Predictions of a model fitted to DFT for real and hypothetical materials (not first-principles results).

When Li2GeSiS4 (space group Pa-3) is calculated with ML-r2SCANh, the magnetization M is 0.000 Bohr magnetons per atom.